ML-r²SCAN gives Ca$_{2}$IrY$_{6}$ [P$\bar{3}$m1, #164] a reflectance (633 nm) of 54 %.
ML-r²SCAN predicts that Ba2Co2N9 [Pm] has a resistivity times mean free path of 114 ×10⁻¹⁶ Ω m².
ML-r²SCAN predicts that Cs$_{5}$Hg$_{19}$ [I4/m, #87] has a daylight through a 10 nm film of 36 %.
ML-r2SCAN+rVV10 predicts that Be4GeSe2 [Cmcm] has a density of 4.0 g/cm³.